Estimated by a model fitted to DFT

ML-HSE06 hybrid DFT predicts that a complex of substitutional Ge and substitutional Ag in diamond cubic Si has a binding energy for Ag(Si)⁺ + Ge(Si)⁰ → (Ag(Si)-Ge(Si))⁺ (> 0 is attractive) of 0.14 eV.

ML-estimated HSE06 hybrid DFT gives a complex of a Zr vacancy defect and Sc replacing Zr in monoclinic ZrO₂ a binding energy for Sc(Zr)⁻ + Vac(Zr)⁴⁻ → (Sc(Zr)-Vac(Zr))⁵⁻ (> 0 is attractive) of -0.57 eV.